Machine-learning estimates, not calculations

A C_Zr-Mo_Zr pair in monoclinic ZrO₂ was studied in ML-HSE06 (remark: shallow levels aren't counted), where its (3-/2-) level's depth below the conduction band minimum equals 0.58 eV.